Task: estimate the ML-DD-RSH-CAM result for H at an interstitial site in Tl2BaO2 in #141 (remark: further charges may be stable).
Answer: (0/−) level relative to the valence band maximum 2.45 eV

Q: What does ML-DD-RSH-CAM give for substitutional Fe on the Y site in ScY3O6 in #148 (remark: further charges may be stable)?
A: The (0/−) level relative to the valence band maximum is 4.20 eV.

Q: What does ML-r2SCAN with HSE06 band edges give for substitutional W on the Ta site in TaZnO3F in #2 (remark: further charges may be stable)?
A: The (0/−) level relative to the valence band maximum is 4.98 eV.

Q: What does ML-r2SCAN with HSE06 band edges give for N on O's site in Li3BO3 in P21/c (remark: further charges may be stable)?
A: The (0/−) level relative to the valence band maximum is 3.28 eV.

Task: estimate the ML-r2SCAN with HSE06 band edges result for substitutional N on the O site in magnesium carbonate (MgCO3) in #167 (remark: further charges may be stable).
Answer: (0/−) level relative to the valence band maximum 3.62 eV

Q: What does ML-DD-RSH-CAM give for P vacancy in Ga2SbP in I-42d (remark: further charges may be stable)?
A: The (0/−) level relative to the valence band maximum is 0.61 eV.

Task: estimate the ML-r2SCAN with HSE06 band edges result for substitutional Zn on the Ga site in lanthanum gallate (LaGaO3) in #62 (remark: further charges may be stable).
Answer: (0/−) level relative to the valence band maximum 0.96 eV

Task: estimate the ML-HSE06 hybrid DFT result for substitutional C on the O site in RhAgO2 in #166 (remark: further charges may be stable).
Answer: (0/−) level relative to the valence band maximum 1.31 eV

Q: What does ML-r2SCAN+rVV10 with HSE06 band edges give for a B vacancy in AgBTe2 in #122 (remark: further charges may be stable)?
A: The (0/−) level relative to the valence band maximum is 0.17 eV.

Q: What does ML-r2SCAN+rVV10 with HSE06 band edges give for N on Se's site in MoSe2 in P63/mmc (remark: further charges may be stable)?
A: The (0/−) level relative to the valence band maximum is 0.28 eV.

Task: estimate the ML-r2SCAN+rVV10 with HSE06 band edges result for substitutional Nb on the Mo site in ordered W0.5Mo0.5S2 in #164 (remark: further charges may be stable).
Answer: (0/−) level relative to the valence band maximum 0.09 eV

Q: What does ML-DD-RSH-CAM give for H at an interstitial site in WLu2O6 in #19 (remark: further charges may be stable)?
A: The (0/−) level relative to the valence band maximum is 5.61 eV.